Estimated by a model fitted to DFT

| Formula | Case | Functional | Remark | Result |
|---|---|---|---|---|
| baddeleyite-type HfO2 | Te_O-V_O pair | ML-estimated hybrid DFT (HSE06) | - | binding energy of the complex for Te_O⁰ + V_O¹⁺ → (Te_O–V_O)¹⁺ (> 0 is attractive) 1.31 eV |
| 4H-CSi | Mg_Si-Co_i pair | estimated hybrid DFT (HSE06) | shallow levels aren't counted | ε(0/1−) − Ev 1.59 eV |